ML estimates.

compound & space group & system & functional & result \\
\hline
KInSn$_5$ intermetallic & P1, #1 & temperature: 300 & ML-r²SCAN+rVV10 & mean lattice thermal conductivity with one isotope of each element at 300 K by the Boltzmann equation in r2SCAN 0.66 W/(m K) \\
strontium calcium nitride SrCa$_2$N$_2$ & Pbcn, #60 & T/K = 300 & ML-r²SCAN & isotopically pure lattice thermal conductivity 3.4 W/(m K) \\
lanthanum copper indium selenide La$_2$CuInSe$_4$ & Cmcm, #63 & T/K = 300 & ML-r²SCAN+rVV10 & isotopically pure lattice thermal conductivity 0.86 W/(m K) \\
yttrium vanadium oxide YVO$_4$ & Cmc2$_1$, #36 & T/K = 300 & ML-r²SCAN & isotopically pure lattice thermal conductivity 3.3 W/(m K) \\
potassium lanthanum neptunium oxide K$_2$LaNpO$_6$ & P$\bar{1}$, #2 & T/K = 300 & ML-r²SCAN & isotopically pure lattice thermal conductivity 1.93 W/(m K) \\
thallium copper aluminum sulfide Tl$_2$CuAlS$_4$ & Fddd, #70 & T/K = 300 & ML-r²SCAN+rVV10 & isotopically pure lattice thermal conductivity 0.50 W/(m K) \\
europium actinium tantalum oxide Eu$_2$AcTaO$_6$ & P2$_1$/c, #14 & T/K = 300 & ML-r²SCAN & isotopically pure lattice thermal conductivity 2.31 W/(m K) \\
BaSeO$_4$ & C222$_1$, #20 & - & ML-r²SCAN+rVV10 & mean lattice thermal conductivity with one isotope of each element at 300 K by the Boltzmann equation in r2SCAN 1.25 W/(m K) \\
CdCO$_3$ & R$\bar{3}$c, #167 & - & ML-r²SCAN & mean lattice thermal conductivity with one isotope of each element at 300 K by the Boltzmann equation in r2SCAN 4.4 W/(m K) \\
magnesium sulfide MgS$_2$ & Pnnm, #58 & T/K = 300 & ML-r²SCAN & isotopically pure lattice thermal conductivity 11.5 W/(m K) \\
Cs$_3$Zn$_4$Te$_6$ClO$_{17}$ & C2/c, #15 & T/K = 300 & ML-r²SCAN & isotopically pure lattice thermal conductivity 0.75 W/(m K) \\
lanthanum indium copper oxide LaInCu$_2$O$_6$ & R3m, #160 & temperature: 300 & ML-r²SCAN & mean lattice thermal conductivity with one isotope of each element at 300 K by the Boltzmann equation in r2SCAN 5.2 W/(m K) \\
Cu$_3$B$_7$O$_{13}$Cl & R3c, #161 & T/K = 300 & ML-r²SCAN+U & isotopically pure lattice thermal conductivity 3.8 W/(m K) \\
ZnNi$_2$AsO$_6$ & C2/c, #15 & T/K = 300 & ML-r²SCAN & isotopically pure lattice thermal conductivity 9.6 W/(m K) \\
IrSi$_3$P$_3$ & P1, #1 & - & ML-r²SCAN+rVV10 & mean lattice thermal conductivity with one isotope of each element at 300 K by the Boltzmann equation in r2SCAN 35 W/(m K) \\
K2TiTe3 & C2/m & temperature: 300 & ML-r²SCAN+rVV10 & mean lattice thermal conductivity with one isotope of each element at 300 K by the Boltzmann equation in r2SCAN 0.65 W/(m K) \\
Zn$_2$AlAsSe$_2$ & Imm2, #44 & T/K = 300 & ML-r²SCAN & isotopically pure lattice thermal conductivity 14.5 W/(m K) \\
NaMnCrF6 & P321 & at 300 K & ML-r²SCAN+U & isotopically pure lattice thermal conductivity 2.12 W/(m K) \\
Zr$_2$NbVCu$_6$Ag$_6$S$_{16}$ & P$\bar{4}$m2, #115 & T/K = 300 & ML-r²SCAN & isotopically pure lattice thermal conductivity 1.04 W/(m K) \\
lanthanum chromium oxide La$_2$CrO$_6$ & P$\bar{1}$, #2 & T/K = 300 & ML-r²SCAN & isotopically pure lattice thermal conductivity 2.10 W/(m K) \\
Ca2Mg4SnTeSe7 & Ibam & at 300 K & ML-r²SCAN+rVV10 & isotopically pure lattice thermal conductivity 1.65 W/(m K) \\
magnesium yttrium oxide MgY$_{10}$O$_{16}$ & R3m, #160 & - & ML-r²SCAN & mean lattice thermal conductivity with one isotope of each element at 300 K by the Boltzmann equation in r2SCAN 7.9 W/(m K) \\
Sr$_2$BVO$_6$ & P2$_1$/c, #14 & T/K = 300 & ML-r²SCAN & isotopically pure lattice thermal conductivity 1.73 W/(m K) \\
Ta$_2$FeIrSnSb & R3m, #160 & temperature: 300 & ML-r²SCAN+rVV10 & mean lattice thermal conductivity with one isotope of each element at 300 K by the Boltzmann equation in r2SCAN 20.4 W/(m K) \\
barium hafnium scandium nitride Ba$_3$Hf$_3$Sc$_2$N$_8$ & I4$_1$/a, #88 & temperature: 300 & ML-r²SCAN & mean lattice thermal conductivity with one isotope of each element at 300 K by the Boltzmann equation in r2SCAN 3.01 W/(m K) \\
potassium zinc indium selenide KZnInSe$_3$ & Cmcm, #63 & T/K = 300 & ML-r²SCAN+rVV10 & isotopically pure lattice thermal conductivity 1.15 W/(m K) \\
CsLaTe$_2$O$_8$ & C2/c, #15 & - & ML-r²SCAN & mean lattice thermal conductivity with one isotope of each element at 300 K by the Boltzmann equation in r2SCAN 2.45 W/(m K) \\
CaGa2Se4 & P1 & at 300 K & ML-r²SCAN+rVV10 & isotopically pure lattice thermal conductivity 0.92 W/(m K) \\
Ga$_4$GeSe$_4$ & I$\bar{4}$, #82 & T/K = 300 & ML-r²SCAN & isotopically pure lattice thermal conductivity 8.7 W/(m K) \\
La$_{15}$YSi$_{24}$O$_{72}$ & P1, #1 & temperature: 300 & ML-r²SCAN & mean lattice thermal conductivity with one isotope of each element at 300 K by the Boltzmann equation in r2SCAN 2.15 W/(m K) \\
NaPb$_2$LaSnSe$_5$ & R3m, #160 & T/K = 300 & ML-r²SCAN+rVV10 & isotopically pure lattice thermal conductivity 0.86 W/(m K) \\
gadolinium tungsten oxide Gd$_2$WO$_6$ & P4$_2$/mnm, #136 & T/K = 300 & ML-r²SCAN & isotopically pure lattice thermal conductivity 5.7 W/(m K) \\